Neural-network predictions for possibly hypothetical materials:

Compound & Symmetry & System & Functional & Surface energy [J/m²] \\
\hline
orthorhombic Pt2Ag4O & Pmma, no. 51 & (0 1 1) facet & ML-r2SCAN & 1.1 \\